# Surrogate-model predictions for possibly hypothetical materials

Crystal, Method, Remark, Work of separation W_sep [J/m²]
"Zr(0001) grown on AlInP2(100) [zincblende (110)], lattice match 4", ML-r2SCAN+rVV10, this method failed a lab check, 2.74
"rhombohedral Al2O3(01-12) grown on In(110), lattice match 4", ML-r2SCAN+rVV10, this method failed a lab check, 0.70
Ru(0001) grown on LiTa3O8(110), ML-r2SCAN+rVV10, this method failed a lab check, 1.27
rhombohedral GeTe(11-20) grown on Nb3Au(100), ML-r2SCAN+rVV10, this method failed a lab check, 2.78
Cu(111) grown on YScO3(110), ML-r2SCAN+rVV10, this method failed a lab check, 1.18
LiF(100) grown on CaO2H2(0001), ML-r2SCAN+rVV10, this method failed a lab check, 0.35
CrB(010) grown on Cu3VS4(100), ML-r2SCAN+rVV10, this method failed a lab check, 2.08
ZrB2(10-11) grown on Zr3Al3C5(0001), ML-r2SCAN+rVV10, this method failed a lab check, 2.94
"TiC(100) grown on tetragonal BaTiO3(110), lattice match 3", ML-r2SCAN+rVV10, this method failed a lab check, 0.99
Al4C3(0001) grown on Cr3C2(001), ML-r2SCAN+rVV10, this method failed a lab check, 2.60
Ag(111) grown on SrAu2O4(110), ML-r2SCAN+rVV10, this method failed a lab check, 1.76
Pnma TaVO5(101) on Fm-3m ZrN(100), ML-r2SCAN+rVV10, this method failed a lab check, 1.90